Machine-learning estimates, not calculations

## hexagonal YSi2(11-20) on a trigonal CaI2(0001) substrate
ML-estimated r2SCAN+rVV10 results
remark: this method failed a lab check: work of separation
work of separation: 0.27 J/m²

## Im-3m Ta(110) on Pm-3m HoTl(111)
ML-estimated r2SCAN+rVV10 results
work of separation: 2.8 J/m²

## cubic Li(100) on a cubic TaIr3(100) substrate
ML-estimated r2SCAN+rVV10 results
work of separation: 3.3 J/m²

## cubic YRh2(110) on a hexagonal Ru7B3(11-20) substrate
ML-estimated r2SCAN+rVV10 results
work of separation: 4.53 J/m²

## cubic ZrB12(111) on a cubic ScS(100) substrate
ML-estimated r2SCAN+rVV10 results
work of separation: 3.09 J/m²

## rhombohedral Y2C(0001) on an orthorhombic KO(110) substrate
ML-estimated r2SCAN+rVV10 results
remark: this method failed a lab check: work of separation
work of separation: 2.35 J/m²

## Pm-3m PrCd(100) on Im-3m V(110)
ML-estimated r2SCAN+rVV10 results
work of separation: 2.91 J/m²

## cubic TbMg(111) on an orthorhombic ScSi(010) substrate
ML-estimated r2SCAN+rVV10 results
work of separation: 1.84 J/m²

## cubic Co2MnSn(111) on a cubic Ni3Si(111) substrate
ML-estimated r2SCAN+rVV10 results
work of separation: 4.06 J/m²

## orthorhombic Bi2Al4O9(100) on an orthorhombic Ag2SeO4(011) substrate
ML-estimated r2SCAN+rVV10 results
work of separation: 0.81 J/m²

## tetragonal ZnIn2Te4(100) on a cubic Si(100) substrate
ML-estimated r2SCAN+rVV10 results
work of separation: 1.13 J/m²

## cubic TmNiSb(110) on a tetragonal AgAlTe2(101) substrate
ML-estimated r2SCAN+rVV10 results
work of separation: 1.25 J/m²